1. ML h-BN on a VSe<sub>2</sub> electrode: ML-r2SCAN+rVV10 with HSE06 band edges (remark: this method failed a lab check) Φ<sub>Bn</sub> 3.9 eV
2. ML PtSe<sub>2</sub> on an Au(111) electrode: ML-r2SCAN+rVV10 with HSE06 band edges (remark: this method failed a lab check) Φ<sub>Bn</sub> 0.8 eV
3. ML GeSe on a CoSi<sub>2</sub>(110) electrode: ML-r2SCAN+rVV10 with HSE06 band edges (remark: this method failed a lab check) Φ<sub>Bn</sub> 1.1 eV
4. ML TiS<sub>3</sub> on a TaSe<sub>2</sub> electrode: ML-r2SCAN+rVV10 with HSE06 band edges (remark: this method failed a lab check) Φ<sub>Bn</sub> 0.8 eV